Surrogate-model predictions

Task: estimate the ML-estimated HSE06 result for a tin–phosphorus defect pair (Sn_Si–P_N) in β-Si3N4.
Answer: binding energy Eb (neutral defects, positive if bound) 0.18 eV

Q: What does estimated HSE06 give for a sodium substitutional on scandium adjacent to a cobalt interstitial defect in cubic scandium oxide in Ia-3?
A: The binding energy Eb (Fermi level in the middle of the gap, positive if bound) is 1.56 eV.

Task: estimate the ML-estimated HSE06 result for As on F's site next to Te on F's site in CaF2 in Fm-3m (remark: shallow levels aren't counted).
Answer: (7+/5+) transition level above the valence band 1.12 eV

Task: estimate the surrogate HSE06 result for a chromium–tellurium defect pair (Cr_i–Te_O) in monoclinic Ga2O3 (remark: shallow levels aren't counted).
Answer: (6+/5+) transition level above the valence band 0.26 eV

Task: estimate the ML-estimated HSE06 result for Ba on Al's site next to Br on N's site in wurtzite AlN in P63mc (remark: shallow levels aren't counted).
Answer: (1+/1-) transition level above the valence band 4.79 eV

Q: What does ML-estimated HSE06 give for a strontium–chlorine defect pair (Sr_La–Cl_O) in A-La2O3 (remark: shallow levels aren't counted)?
A: The (0/1-) acceptor level above the valence band is 5.05 eV.

Task: estimate the ML-HSE06 result for a boron–boron defect pair (B_Ga–B_Ga) in wurtzite GaN.
Answer: binding energy Eb (Fermi level in the middle of the gap, positive if bound) -0.05 eV

Q: What does surrogate HSE06 give for As on O's site next to interstitial F in monoclinic HfO2 in P21/c (remark: shallow levels aren't counted)?
A: The (4+/2+) transition level above the valence band is 1.89 eV.

Q: What does ML-predicted r2SCAN give for ruthenium diffusing interstitially in SiC in No. 216 (3C, q = +1)?
A: The migration barrier is 2.16 eV.

Task: estimate the ML-predicted HSE06 result for P on Si's site next to Pd on Si's site in diamond cubic Si in Fd-3m.
Answer: binding energy Eb (Fermi level at the valence band maximum, positive if bound) 0.14 eV

Task: estimate the estimated HSE06 result for a hydrogen–tantalum defect pair (H_i–Ta_Ga) in zinc-blende GaP in No. 216 (remark: shallow levels aren't counted).
Answer: (3+/1+) transition level above the valence band 0.2 eV

Task: estimate the ML-predicted HSE06 result for a tantalum–carbon defect pair (Ta_Ge–C_Ge) in rutile GeO2.
Answer: binding energy Eb (neutral defects, positive if bound) 0.57 eV

Q: What does ML-estimated r2SCAN give for tungsten diffusing interstitially in ZnS in No. 216 (zinc-blende, q = +2)?
A: The migration barrier is 1.11 eV.

Task: estimate the ML-predicted HSE06 result for a tellurium–tantalum defect pair (Te_O–Ta_Hf) in ordered Hf0.5Zr0.5O2 in No. 7 (long-range-ordered alloy).
Answer: binding energy Eb (Fermi level at the host's own trapped hole's level, positive if bound) -0.77 eV

Task: estimate the ML-estimated HSE06 result for a beryllium–arsenic defect pair (Be_Ga–As_Ga) in zinc-blende GaAs (remark: shallow levels aren't counted).
Answer: (1+/0) donor level above the valence band 0.71 eV

Task: estimate the estimated HSE06 result for S on O's site next to interstitial vanadium (V, which isn't a vacancy) in rutile TiO2 in P42/mnm.
Answer: binding energy Eb (S_O^2+ + vanadium_i^3+ -> (S_O–vanadium_i)^5+, positive if bound) 0.09 eV

Task: estimate the ML-HSE06 result for La on Zr's site next to interstitial Be in monoclinic ZrO2 in P21/c.
Answer: binding energy Eb (La_Zr^0 + Be_i^2+ -> (La_Zr–Be_i)^2+, positive if bound) 0.26 eV

Task: estimate the ML-HSE06 result for V_Al-mediated W_Al diffusion in AlAs in No. 216 (zinc-blende, q = 0).
Answer: migration barrier 2.39 eV

Q: What does ML-estimated HSE06 give for a hydrogen–zirconium defect pair (H_i–Zr_Hf) in hafnon (HfSiO4)?
A: The binding energy Eb (Zr_Hf^0 + H_i^1- -> (Zr_Hf–H_i)^1-, positive if bound) is 0.24 eV.

Task: estimate the ML-estimated HSE06 result for a lithium–iodine defect pair (Li_Zn–I_O) in InGaZnO4 in No. 10 (long-range-ordered alloy) (remark: shallow levels aren't counted).
Answer: (1+/0) donor level below the conduction band 2.01 eV

Task: estimate the ML-HSE06 result for a zinc substitutional on boron adjacent to a fluorine interstitial defect in cubic boron arsenide in F-43m (remark: shallow levels aren't counted).
Answer: (0/2-) transition level above the valence band 0.96 eV

Q: What does ML-predicted HSE06 give for Mg on W's site next to interstitial O in 2H-WSe2 in P63/mmc?
A: The binding energy Eb (neutral defects, positive if bound) is 1.03 eV.

Task: estimate the ML-predicted r2SCAN result for V_Zr-mediated As_Zr diffusion in ZrN in No. 225 (rock-salt).
Answer: migration barrier 2.96 eV

Task: estimate the ML-estimated HSE06 result for a zinc–selenium defect pair (Zn_Mo–Se_S) in 2H-MoS2 in No. 194 (remark: shallow levels aren't counted).
Answer: (0/1-) acceptor level above the valence band 0.32 eV

Task: estimate the ML-HSE06 result for a sodium–hydrogen defect pair (Na_i–H_i) in h-BN (remark: shallow levels aren't counted).
Answer: (2+/0) transition level above the valence band 1.62 eV

Task: estimate the ML-HSE06 result for a sodium–fluorine defect pair (Na_i–F_O) in alpha-quartz SiO2.
Answer: binding energy Eb (F_O^1- + Na_i^1- -> (F_O–Na_i)^2-, positive if bound) 0.1 eV

Q: What does ML-predicted HSE06 give for V_O-mediated Se_O diffusion in Al2O3 in No. 12 (θ-phase, q = +2)?
A: The migration barrier is 2.65 eV.

Task: estimate the ML-predicted HSE06 result for Si on Be's site next to interstitial Ni in wurtzite BeO in P63mc (remark: shallow levels aren't counted).
Answer: (3+/2+) triple donor level below the conduction band 6.86 eV

Q: What does surrogate r2SCAN give for W migration by the interstitial mechanism in SrTiO3 in I4/mcm (tetragonal, charge +2)?
A: The migration barrier is 1.86 eV.

Task: estimate the ML-predicted HSE06 result for Ga on P's site next to P on In's site in zinc-blende InP in F-43m (remark: shallow levels aren't counted).
Answer: (1+/0) donor level above the valence band 0.53 eV

Task: estimate the ML-r2SCAN result for platinum diffusing interstitially in SnO2 in No. 136 (rutile, q = +1).
Answer: migration barrier 0.65 eV

Q: What does ML-HSE06 give for a sulfur–niobium defect pair (S_Ge–Nb_Ge) in diamond-cubic Ge in No. 227 (remark: shallow levels aren't counted)?
A: The (1+/0) donor level above the valence band is 0.66 eV.